Co3 Hf1 N12 Ni5 [P4/mmm]; ML-r2SCAN; total magnetic moment per atom: 0.002 μB/atom
Bi4 O3 Se3 Sn2 [I4/mmm]; ML-r2SCAN; total magnetic moment per atom: 0.000 μB/atom